Estimated by a model fitted to DFT

Q: What does ML-r2SCAN+rVV10 give for a Pt (110)/Sb2AsS2 (20-1) junction (remark: this method failed a lab check: work of separation)?
A: The work of separation is 2.4 J m-2.

Q: What does ML-r2SCAN+rVV10 give for Pb (001)/La2SiO5 (−101) (X1 oxyorthosilicate structure) (remark: this method failed a lab check: a work of adhesion's change between two substrates)?
A: The work of separation is 0.4 J m-2.

Task: estimate the ML-r2SCAN+rVV10 result for a CrB (010)/Ti3Al (0001) junction.
Answer: work of separation 5.1 J m-2

Task: estimate the ML-r2SCAN+rVV10 result for a SnS (100)/InGaO3 (0001) junction.
Answer: work of separation 0.4 J m-2

Task: estimate the ML-r2SCAN+rVV10 result for I4/mmm VNi3(101) on I41/amd Sn(101).
Answer: work of separation 3.6 J m-2

Q: What does ML-r2SCAN+rVV10 give for F-43m BP(110) on I4/mmm Cs2HgO2(001)?
A: The work of separation is 0.4 J m-2.

Q: What does ML-r2SCAN+rVV10 give for a Bi (0001)/TmMg (100) junction?
A: The work of separation is 1.9 J m-2.

Q: What does ML-r2SCAN+rVV10 give for a ZrC (100)/Si (111) junction (remark: this method failed a lab check: work of separation)?
A: The work of separation is 2.9 J m-2.

Task: estimate the ML-r2SCAN+rVV10 result for a hexagonal Co (10-11)/Li (100) junction.
Answer: work of separation 2.3 J m-2

Q: What does ML-r2SCAN+rVV10 give for a CsH (100)/SnO2 (100) junction?
A: The work of separation is 0.6 J m-2.

Q: What does ML-r2SCAN+rVV10 give for Pnma LaYO3(100) on I4/mmm Rb2HgO2(001)?
A: The work of separation is 0.3 J m-2.

Task: estimate the ML-r2SCAN+rVV10 result for P-3m1 La2O2Se(01-11) on F-43m AlAs(100).
Answer: work of separation 1.2 J m-2

Task: estimate the ML-r2SCAN+rVV10 result for a Co2MnSi (110)/AlGaAs2 (001) [zincblende (100)] junction (remark: this method failed a lab check: work of separation).
Answer: work of separation 1.7 J m-2

Q: What does ML-r2SCAN+rVV10 give for a body-centered cubic W (110)/Ru7B3 (10-10) junction?
A: The work of separation is 5.6 J m-2.

Task: estimate the ML-r2SCAN+rVV10 result for a RbBr (110)/cubic C (110) junction.
Answer: work of separation 0.3 J m-2

Task: estimate the ML-r2SCAN+rVV10 result for a Lu2O3 (100)/BaBr2 (100) junction.
Answer: work of separation 1.1 J m-2

Task: estimate the ML-r2SCAN+rVV10 result for a VNi3 (101)/Cu (111) junction.
Answer: work of separation 4 J m-2

Q: What does ML-r2SCAN+rVV10 give for a PaAs (100)/rhombohedral InSe (0001) junction (remark: this method failed a lab check: work of separation)?
A: The work of separation is 0.6 J m-2.

Task: estimate the ML-r2SCAN+rVV10 result for Im-3m Ta(100) on Fm-3m K2O(111) (remark: this method failed a lab check: work of separation).
Answer: work of separation 0.5 J m-2

Q: What does ML-r2SCAN+rVV10 give for a TiC (100)/Cu3TaS4 (100) junction (remark: this method failed a lab check: work of separation)?
A: The work of separation is 0.8 J m-2.

Q: What does ML-r2SCAN+rVV10 give for Cmc21 MoP2(010) on I4/mcm CsN3(101) (remark: this method failed a lab check: work of separation)?
A: The work of separation is 0.4 J m-2.

Q: What does ML-r2SCAN+rVV10 give for a WC (10-10)/MgAg (100) junction?
A: The work of separation is 2.9 J m-2.

Task: estimate the ML-r2SCAN+rVV10 result for Pnma Sr3SiO(010) on P4/nmm Ba2OTe(001).
Answer: work of separation 0.7 J m-2

Q: What does ML-r2SCAN+rVV10 give for a PdTe (10-10)/HoN (100) junction (remark: this method failed a lab check: work of separation)?
A: The work of separation is 0.8 J m-2.

Task: estimate the ML-r2SCAN+rVV10 result for Fd-3m LiZn(111) on P63/mmc Pt2Si3(0001).
Answer: work of separation 2.3 J m-2

Task: estimate the ML-r2SCAN+rVV10 result for I4/mmm WSi2(001) on P-3m1 BaMg2As2(10-11) (remark: this method failed a lab check: work of separation).
Answer: work of separation 1 J m-2

Task: estimate the ML-r2SCAN+rVV10 result for a NbIr3 (110)/Cu2SiSe3 (010) junction (remark: this method failed a lab check: work of separation).
Answer: work of separation 3.2 J m-2

Q: What does ML-r2SCAN+rVV10 give for a Ti3Al (0001)/CuTe (001) junction?
A: The work of separation is 1.8 J m-2.

Q: What does ML-r2SCAN+rVV10 give for P-62m TaN(10-10) on Im-3m Li(100)?
A: The work of separation is 3 J m-2.

Q: What does ML-r2SCAN+rVV10 give for a Dy (10-10)/Co2FeAl (110) junction?
A: The work of separation is 3.1 J m-2.

Task: estimate the ML-r2SCAN+rVV10 result for I4/mmm Sr4P2O(001) on R-3c IrF3(10-11).
Answer: work of separation 3.3 J m-2

Task: estimate the ML-r2SCAN+rVV10 result for P213 CoSi(100) on P6222 CrSi2(10-10) (remark: this method failed a lab check: work of separation).
Answer: work of separation 3.4 J m-2